Properties predicted by machine learning for known or invented materials (not simulated directly).

Calculations on Ac$_{3}$AgGe$_{2}$S$_{9}$ (Ccc2) with ML-r2SCAN meta-GGA yield a piezoelectric voltage constant g$_{33}$ maximized over crystal orientation of 95 mV m/N.
With ML-r²SCAN+rVV10 and r²SCAN, we obtain for LiIn$_{2}$PS$_{2}$ (I$\bar{4}$m2) a piezoelectric voltage constant g$_{33}$ maximized over crystal orientation of 51 mV m/N.
With ML-r²SCAN+U and HSE06, we obtain for Zn$_{3}$Ge$_{2}$O$_{7}$ (Cmc2$_{1}$) a piezoelectric voltage constant g$_{33}$ maximized over crystal orientation of 25 mV m/N.
Calculations on GeS2O8 (Pmn21) with ML-r2SCAN meta-GGA yield a piezoelectric voltage constant g$_{33}$ maximized over crystal orientation of 41 mV m/N.
With ML-r²SCAN+U and HSE06, we obtain for YMnTeO$_{6}$ (P312) a piezoelectric voltage constant g$_{33}$ maximized over crystal orientation of 25 mV m/N.
With ML-r²SCAN+rVV10 and r²SCAN, we obtain for SnH$_{5}$C$_{2}$AsO$_{3}$ (Cc) a piezoelectric voltage constant g$_{33}$ maximized over crystal orientation of 276 mV m/N.
Calculations on TeF5 (C2) with ML-r²SCAN+rVV10 and r²SCAN yield a piezoelectric voltage constant g$_{33}$ maximized over crystal orientation of 292 mV m/N.
Calculations on Cs$_{2}$LiPS$_{4}$ (Cmc2$_{1}$) with ML-r2SCAN meta-GGA yield a piezoelectric voltage constant g$_{33}$ maximized over crystal orientation of 78 mV m/N.
Calculations on BeCdSe$_{2}$ (Pmc2$_{1}$) with ML-r²SCAN+rVV10 and r²SCAN yield a piezoelectric voltage constant g$_{33}$ maximized over crystal orientation of 26 mV m/N.
Calculations on Cu$_{4}$Ga$_{3}$AlS$_{8}$ (P1) with ML-r2SCAN meta-GGA yield a piezoelectric voltage constant g$_{33}$ maximized over crystal orientation of 11 mV m/N.
With ML-r2SCAN meta-GGA, we obtain for Sn$_{2}$(PO$_{4}$)Br (Ama2) a piezoelectric voltage constant g$_{33}$ maximized over crystal orientation of 89 mV m/N.
With ML-r²SCAN+rVV10 and r²SCAN, we obtain for MgZnTe$_{2}$ (Amm2) a piezoelectric voltage constant g$_{33}$ maximized over crystal orientation of 24 mV m/N.
Calculations on Ag$_{10}$B$_{14}$O$_{25}$Br$_{2}$ (F23) with ML-r2SCAN meta-GGA yield a piezoelectric voltage constant g$_{33}$ maximized over crystal orientation of 11 mV m/N.
Calculations on Li5Lu2Ga3S10 (P1) with ML-r2SCAN meta-GGA yield a piezoelectric voltage constant g$_{33}$ maximized over crystal orientation of 39 mV m/N.
Calculations on Ba$_{2}$CaAs$_{2}$ (Cmc2$_{1}$) with ML-r²SCAN+rVV10 and r²SCAN yield a piezoelectric voltage constant g$_{33}$ maximized over crystal orientation of 62 mV m/N.
With ML-r2SCAN meta-GGA, we obtain for Sr4SbPO (I4mm) a piezoelectric voltage constant g$_{33}$ maximized over crystal orientation of 56 mV m/N.
With ML-r2SCAN meta-GGA, we obtain for CuInAl$_{4}$Se$_{8}$ (C2) a piezoelectric voltage constant g$_{33}$ maximized over crystal orientation of 33 mV m/N.
With ML-r2SCAN meta-GGA, we obtain for Ba$_{2}$VO(PO$_{4}$)$_{2}$F (P2$_{1}$) a piezoelectric voltage constant g$_{33}$ maximized over crystal orientation of 21 mV m/N.
Calculations on SrMg3GeN4 (Cm) with ML-r2SCAN meta-GGA yield a piezoelectric voltage constant g$_{33}$ maximized over crystal orientation of 57 mV m/N.
Calculations on CuBa2TeO6 (P1) with ML-r²SCAN+U and HSE06 yield a piezoelectric voltage constant g$_{33}$ maximized over crystal orientation of 84 mV m/N.
Calculations on OS (P1) with ML-r²SCAN+rVV10 and r²SCAN yield a piezoelectric voltage constant g$_{33}$ maximized over crystal orientation of 250 mV m/N.
Calculations on NaLaPO$_{4}$F (Cc) with ML-r2SCAN meta-GGA yield a piezoelectric voltage constant g$_{33}$ maximized over crystal orientation of 58 mV m/N.
With ML-r²SCAN+rVV10 and r²SCAN, we obtain for TeSe$_{20}$S$_{3}$ (C2) a piezoelectric voltage constant g$_{33}$ maximized over crystal orientation of 216 mV m/N.
Calculations on MgSnAs2 (I-42d) with ML-r²SCAN+rVV10 and r²SCAN yield a piezoelectric voltage constant g$_{33}$ maximized over crystal orientation of 10 mV m/N.
Calculations on CaGaON (Pca2$_{1}$) with ML-r2SCAN meta-GGA yield a piezoelectric voltage constant g$_{33}$ maximized over crystal orientation of 83 mV m/N.
With ML-r2SCAN meta-GGA, we obtain for RbBi(OCN)4 (P21212) a piezoelectric voltage constant g$_{33}$ maximized over crystal orientation of 28 mV m/N.
Calculations on Hf$_{7}$VO$_{16}$ (P1) with ML-r²SCAN+U and HSE06 yield a piezoelectric voltage constant g$_{33}$ maximized over crystal orientation of 24 mV m/N.
With ML-r2SCAN meta-GGA, we obtain for Sr$_{3}$Ga$_{2}$S$_{6}$ (R3) a piezoelectric voltage constant g$_{33}$ maximized over crystal orientation of 102 mV m/N.
With ML-r²SCAN+U and HSE06, we obtain for La6PrNdFe8O24 (Pm) a piezoelectric voltage constant g$_{33}$ maximized over crystal orientation of 10 mV m/N.
With ML-r2SCAN meta-GGA, we obtain for RbIn(SCAs)4 (P21212) a piezoelectric voltage constant g$_{33}$ maximized over crystal orientation of 26 mV m/N.
Calculations on GaAlTe$_{2}$ (R3m) with ML-r²SCAN+rVV10 and r²SCAN yield a piezoelectric voltage constant g$_{33}$ maximized over crystal orientation of 30 mV m/N.